Approximate values from a learned model for possibly hypothetical materials (not simulated directly):

- amorphous Sb15Ge8As17S60: ML-DFT (r2SCAN) (remark: a learned potential made the glass) total dielectric constant (electronic + ionic) 11.0
- Rb3Mo2Cl9 [P6_3/mmc, no. 194]: ML-r2SCAN+U and HSE06 static k value 6.10
- Y2MoN4 [Fd-3m, no. 227]: ML-DFT (r2SCAN) B_0 182 GPa
- ScZnIn [P63/mmc]: ML-DFT (r2SCAN) predicted band-gap energy 0.00 eV
- amorphous As38Ga15S47: an ML model of a learned potential density 3.51 g/cm^3
- Ir4Cu3Si [I4/mmm, no. 139]: ML-DFT (r2SCAN) bare plasma frequency ω_pl 5.85 eV
- Fm-3m ZrO2(111) on P4/nmm LaCuOSe(101): ML-r2SCAN+rVV10 with HSE06 band edges valence band offset (ZrO2 relative to LaCuOSe) -3.12 eV
- Pnma P2O5(100) covered by Pm-3m LaPd3(100): ML-r2SCAN+rVV10 (remark: this method failed a lab check) ideal work of separation (W_sep) 0.39 J/m2
- TaVRu2Sb2 [Pm, no. 6], pair of Ru_Ta and Ta_Ru antisite defects, charge: 0: ML-DFT (r2SCAN) formation energy of a close antisite pair 1.29 eV
- ordered CsRb2Sr0.5Ca0.5In2Pb2 [C2/c, no. 15], (201) slab: ML-r2SCAN+rVV10 γ_surf 0.36 J/m2
- Sr3Ho3Cu4Ni2 [C2/c, no. 15]: ML-DFT (r2SCAN) formation energy per atom -0.12 eV atom⁻¹
- Li2Zr3N4 [R-3m, no. 166]: ML-DFT (r2SCAN) formation energy per atom -1.60 eV atom⁻¹
- omega-Hf, dilute limit of Mn doping: ML-DFT (r2SCAN) enthalpy of dissolution of the solute from its elemental form 0.48 eV
- double-layer CoTe2: ML-r2SCAN+rVV10 (remark: this method failed a lab check) work of adhesion (W_ad) 0.786 J/m2
- amorphous Co63Fe29Y8: ML-DFT (r2SCAN) (remark: a learned potential made the glass; the modulus is about 15% above a fully relaxed glass's) Young's modulus (Y) 131 GPa
- CeTeBr6 [C2/m]: ML-r2SCAN+rVV10 electron effective mass 22.9 mₑ
- Sr6TiGeO10 [P1]: ML-DFT (r2SCAN) formation energy per atom -2.99 eV atom⁻¹
- WSi2(110) covered by Au(111): ML-r2SCAN+rVV10 (remark: this method failed a lab check) separation work 2.55 J/m2
- Ti10In3Ni4Sn3P3 [P3m1]: ML-DFT (r2SCAN) bare plasma frequency ω_pl 1.31 eV
- Sn6S5 [P1]: ML-r2SCAN+rVV10 B_0 25.0 GPa
- Ti [P63/mmc], dilute Mn solute: ML-DFT (r2SCAN) enthalpy of dissolution of the solute from its elemental form 0.12 eV
- MgZr2 [R-3m, no. 166]: ML-DFT (r2SCAN) electrical resistivity at 300 K 55 μΩ·cm
- PrSbO3 [Pnma, no. 62]: ML-r2SCAN, quasi-harmonic to first order r2SCAN-calculated average linear thermal expansivity at T = 300 K 9.2 ppm/K
- Al3CrS6 [R3]: ML-hybrid DFT (HSE06) predicted band-gap energy 2.70 eV